MgLaSrOxNy glass (Mg:La:Sr = 46:42:12, O:N = 67:33)
functional: ML-DFT (r2SCAN)
remark: a learned potential made the glass
E_form: -2.22 eV per atom